ML estimates for known or invented materials.

Q: What does ML-DFT-r2SCAN give for BaCa₄ZnCd₂O₈ (P4mm, No. 99)?
A: The estimated band gap is 0.9 eV.

Q: What does ML-DFT-r2SCAN give for crystalline ZrRu on amorphous Al2O3 with 2 O/nm² between them (remark: a learned potential made the glass)?
A: The unrelaxed work of separation is 3.3 J/m².

Q: What does ML-r2SCAN with HSE06 band edges give for a Sm atom occupying a Te lattice site in zincospiroffite (Zn₂Te₃O₈) (growth conditions most conducive to defect formation) (remark: further charges may be stable)?
A: The formation energy with Fermi level in mid gap is 1.9 eV.

Task: estimate the ML-DFT-r2SCAN result for amorphous SiO2/HfO2 with an oxide layer of 50% Cs and 50% Sc (remark: a learned potential made the glass; this method failed a lab check; the HfO2 is largely crystalline).
Answer: threshold shift -1.09 V

Task: estimate the ML-r2SCAN with HSE06 band edges result for a Se antisite on the O site in CeOSe (P4/nmm, No. 129) (remark: further charges may be stable).
Answer: transition level above valence band (+1/0) 0.2 eV

Q: What does ML-DFT-r2SCAN give for CsH₂As₃O₉ (P1̄, No. 2)?
A: The bulk modulus is 25 GPa.

Q: What does ML-DFT-r2SCAN give for ZnRu₂Se₄ (P1, No. 1)?
A: The bulk modulus is 92 GPa.

Task: estimate the ML model of a learned potential result for amorphous Ge53Y47 oxynitride with 30% N.
Answer: density 4.7 g/cm³

Task: estimate the ML-r2SCAN+rVV10 result for the Ag₂CdO₂ (010) surface (P2₁/c, No. 14).
Answer: ionization energy 5.3 eV

Task: estimate the ML-r2SCAN with HSE06 band edges result for Li at an interstitial site in SiC (silicon carbide) (P3m1, No. 156) (growth conditions most conducive to defect formation) (remark: further charges may be stable).
Answer: formation energy with Fermi level in mid gap 1.2 eV

Task: estimate the ML-DFT-r2SCAN result for LiLa2YTi5O15 (P1) (remark: without LO-TO splitting).
Answer: highest zone-center phonon 855 cm⁻¹

Q: What does ML-r2SCAN+rVV10 give for Ti₆In₆Pt₃Se₂₀ (P1̄, No. 2)?
A: The plasma frequency is 0.8 eV.

Q: What does ML-DFT-r2SCAN give for Sc₈VGeIr₁₀ (P2₁/m, No. 11)?
A: The plasma frequency is 2.9 eV.

Task: estimate the ML-r2SCAN+rVV10 result for the ML PdSe₂/VTe₂ interface.
Answer: unrelaxed work of separation 0.3 J/m²

Task: estimate the ML-DFT-r2SCAN result for Sc₄AlCBi (Cmcm, No. 63).
Answer: estimated band gap 0.0 eV

Task: estimate the ML-DFT-r2SCAN result for the (010) surface of Ba3Ca3Nb2Co2O14 (Aea2).
Answer: ionization energy 4.7 eV